At the ML-r2SCAN level, Sr3Pd3Ga (C2/m, No. 12) shows a formation energy per atom of -0.6 eV/atom.
At the ML-r2SCAN level, a neutral vacant P site (Va(P)) in Hf4CuP (P4/mcc, No. 124) (P-rich) shows a formation enthalpy of 3.7 eV.